{"compound": "AlSb0.3125As0.6875/CdTe0.375Se0.625 heterojunction, (001) orientation, at the in-plane lattice constant of GaAs", "method": "ML-HSE06+SOC", "remark": "this method failed a lab check", "CBM of CdSe0.625Te0.375 relative to AlAs0.6875Sb0.3125 [eV]": -0.62}
{"compound": "In0.5625Al0.4375As0.3125P0.6875/Al0.125In0.875As heterojunction, (001) orientation, at the in-plane lattice constant of InAs", "method": "ML-HSE06+SOC", "remark": "this method failed a lab check", "CBM of In0.875Al0.125As relative to In0.5625Al0.4375As0.3125P0.6875 [eV]": -0.65}
{"compound": "Ga0.4375In0.5625As/Al0.75In0.25Sb heterojunction, (001) orientation, at the in-plane lattice constant of GaAs", "method": "ML-HSE06+SOC", "remark": "this method failed a lab check", "CBM of In0.25Al0.75Sb relative to In0.5625Ga0.4375As [eV]": 0.39}
{"compound": "Ga0.875In0.125Sb/AlSb heterojunction, (110) orientation, at the in-plane lattice constant of GaSb", "method": "ML-HSE06+SOC", "remark": "this method failed a lab check", "CBM of AlSb relative to In0.125Ga0.875Sb [eV]": 0.47}
{"compound": "GaSb0.625P0.375/Mg0.75Zn0.25S heterojunction, (001) orientation, at the in-plane lattice constant of In0.125Ga0.875As", "method": "ML-HSE06+SOC", "remark": "this method failed a lab check", "CBM of Zn0.25Mg0.75S relative to GaP0.375Sb0.625 [eV]": 0.15}
{"compound": "CdSe/GaAs0.5625Sb0.4375 on InP(001)", "method": "ML-HSE06+SOC", "remark": "this method failed a lab check", "CBM of GaAs0.5625Sb0.4375 relative to CdSe [eV]": 0.48}
{"compound": "Ga0.8125In0.1875Sb/Cd0.5Zn0.5Se heterojunction, (001) orientation, at the in-plane lattice constant of GaSb", "method": "ML-HSE06+SOC", "remark": "this method failed a lab check", "CBM of Zn0.5Cd0.5Se relative to In0.1875Ga0.8125Sb [eV]": -0.33}
{"compound": "Ga0.1875In0.8125As/Al0.0625Ga0.9375As0.5625Sb0.4375 heterojunction, (001) orientation, at the in-plane lattice constant of In0.8125Al0.1875P", "method": "ML-HSE06+SOC", "remark": "this method failed a lab check", "CBM of Al0.0625Ga0.9375As0.5625Sb0.4375 relative to In0.8125Ga0.1875As [eV]": 0.66}
{"compound": "InP/Al0.25Ga0.75P0.1875Sb0.8125 heterojunction, (110) orientation, at the in-plane lattice constant of ZnSe0.75Te0.25", "method": "ML-HSE06+SOC", "remark": "this method failed a lab check", "CBM of Al0.25Ga0.75P0.1875Sb0.8125 relative to InP [eV]": 0.36}
{"compound": "ZnSe0.3125Te0.6875/Hg0.4375Mg0.5625Se on GaSb(110)", "method": "ML-HSE06+SOC", "remark": "this method failed a lab check", "CBM of Hg0.4375Mg0.5625Se relative to ZnSe0.3125Te0.6875 [eV]": -0.83}
{"compound": "Ga0.25In0.75As/In0.75Al0.25As0.5P0.5 heterojunction, (001) orientation, at the in-plane lattice constant of InP", "method": "ML-HSE06+SOC", "remark": "this method failed a lab check", "CBM of In0.75Al0.25As0.5P0.5 relative to In0.75Ga0.25As [eV]": 0.53}
{"compound": "GaP0.625As0.375/GaAs heterojunction, (001) orientation, at the in-plane lattice constant of Al0.8125Ga0.1875P", "method": "ML-HSE06+SOC", "remark": "this method failed a lab check", "CBM of GaAs relative to GaAs0.375P0.625 [eV]": -0.11}
{"compound": "Sn0.0625Ge0.9375/InAs heterojunction, (001) orientation, at the in-plane lattice constant of Ge", "method": "ML-HSE06+SOC", "remark": "this method failed a lab check", "CBM of InAs relative to Ge0.9375Sn0.0625 [eV]": -0.47}
{"compound": "ZnO/Mg0.125Cd0.25Zn0.625O heterojunction, (10−10) orientation, at the in-plane lattice constant of CdO", "method": "ML-HSE06+SOC", "remark": "this method failed a lab check", "CBM of Mg0.125Cd0.25Zn0.625O relative to ZnO [eV]": -0.16}
{"compound": "In0.1875Al0.75Ga0.0625As/In0.875Al0.125P on GaAs(001)", "method": "ML-HSE06+SOC", "remark": "this method failed a lab check", "CBM of In0.875Al0.125P relative to In0.1875Al0.75Ga0.0625As [eV]": -0.21}
{"compound": "In0.1875Al0.6875Ga0.125As0.375P0.625/GaAs heterojunction, (001) orientation, at the in-plane lattice constant of GaAs", "method": "ML-HSE06+SOC", "remark": "this method failed a lab check", "CBM of GaAs relative to In0.1875Al0.6875Ga0.125As0.375P0.625 [eV]": -0.05}